1. SiO<sub>2</sub>/HfO<sub>2</sub> (amorphous, oxide dipole layer with V/Na = 50/50): ML-r2SCAN (remark: a learned potential made the glass; this method failed a lab check; the HfO2 is largely crystalline) change in threshold voltage -1.07 V